Machine-learned estimates follow: all values approximate what the named method would give, and none is a calculation or measurement. Some random noise has been added.

For an interface between Ir2Si and Si(110) containing one As atom in place of a host Si atom (remark: an idealized interface), surrogate r2SCAN gives the best-site segregation energy as -0.9 eV.
The table lists the surrogate r2SCAN interfacial dopant segregation energy for a single Zn interstitial at the Si(110) face beneath a layer of Ta5B6 (remark: an idealized interface) as about -2.36 eV.
According to surrogate r2SCAN, the best-site segregation energy for substitutional B on the Ge site at the Li/Ge(110) interface (remark: an idealized interface) equals -0.54 eV.
What does surrogate r2SCAN give for the segregation energy of a substitutional Al atom at the plane of contact between Ni3Ge and Si(111) (remark: an idealized interface)? -1.4 eV.
In surrogate r2SCAN, the best-site segregation energy (interface minus semiconductor interior) associated with a single Hf interstitial at an interface site in the PtSi (MnP type)/Ge(110) stack (remark: an idealized interface) is -2.59 eV.
Note that the surrogate r2SCAN dopant segregation energy (positive if the dopant prefers the semiconductor interior to every interface site) for the V2B3/Si(001) interface with interstitial Au (remark: an idealized interface) is -2.86 eV.
Here the interfacial dopant segregation energy for substitutional Se on the Si site placed at the HfGe-on-SiGe(001) interface (remark: an idealized interface) is given by surrogate r2SCAN as -2.8 eV.
The dopant segregation energy (best interface site relative to the semiconductor interior, negative if the interface is preferred) that surrogate r2SCAN assigns to an interstitial Zn atom at the boundary between SiGe(001) and a film of Pt3Si (remark: an idealized interface) is -2.4 eV.
In surrogate r2SCAN, the energy of segregation (dopant at the optimal interface site minus dopant in the semiconductor) associated with the S_Si substitutional defect at the plane of contact between IrSi and SiGe(110) (remark: an idealized interface) is -2.3 eV.
If surrogate r2SCAN is used for Na at an interstitial site at the interface that Si(110) forms with PdGa5 (remark: an idealized interface), the resulting segregation energy (dopant energy at the best interface site minus that inside the semiconductor) is -2.03 eV.
For B substituting for Ge at the plane of contact between amorphous La0.6Al0.4O1.5 and Ge(001) (remark: an idealized interface; a learned potential made the glass), surrogate r2SCAN gives the interfacial dopant segregation energy as about -1.9 eV.
In the case of the TaSi2/Ge(111) interface with substitutional S on the Ge site (remark: an idealized interface), the interface segregation energy (lowest-energy interface site minus semiconductor bulk site) from surrogate r2SCAN is about -1.85 eV.
Next is Sc3RuC4 on Si(110) with Bi occupying one Si site at the interface (remark: an idealized interface), where surrogate r2SCAN puts the segregation energy (minimum dopant energy over interface sites minus its energy within the semiconductor) at about -1.9 eV.
The surrogate r2SCAN data give the interface segregation energy (lowest-energy interface site minus semiconductor bulk site) for a single Ga atom replacing Si located at the Si(001)/HfGe2 (C49) boundary (remark: an idealized interface) as about -0.84 eV.
If surrogate r2SCAN is used for an interstitial Zr atom at the interface of Si(001) with an overlayer of amorphous Al2Ti2O7 (remark: an idealized interface; a learned potential made the glass), the resulting interfacial dopant segregation energy is -1.3 eV.
Within the surrogate r2SCAN approximation, the interface segregation energy (referenced to the dopant inside the semiconductor, negative if the best interface site attracts it) for P on a host lattice site where GdSi2 (ThSi2 type) meets Si(001) (remark: an idealized interface) takes the value -1.5 eV.
